compound  space group  functional  G-modulus [GPa]
rhombohedral Hf₆Al₃In₂Pt₄  R3  ML-DFT-r2SCAN  66
orthorhombic Sc₅Ta₁₂Ni₃C₁₃  Immm  ML-DFT-r2SCAN  151
orthorhombic ZrCuZn₂  Cmcm  ML-DFT-r2SCAN  55
CuTi8As4S8  R-3m  ML-DFT-r2SCAN  40.2
hexagonal Mg₂Cu₃Ti  P6₃/mmc  ML-DFT-r2SCAN  51
Ag8Ru8O27  Pm  ML-DFT-r2SCAN  69
Ni23B6  Fm-3m  ML-DFT-r2SCAN  95
triclinic Ga₃P₄  P-1  ML-r²SCAN+rVV10  43.5
rhombohedral ordered Co₅Cu₃Sn₀.₅Ge₀.₅P  R3m  ML-DFT-r2SCAN  70
tetragonal ZnCoGeO₄  P4₁22  ML-r²SCAN+U  77
monoclinic Tl₂Pb₃Br₈  C2/m  ML-r²SCAN+rVV10  4.69
RbLaZnS3  Cmcm  ML-r²SCAN+rVV10  15.2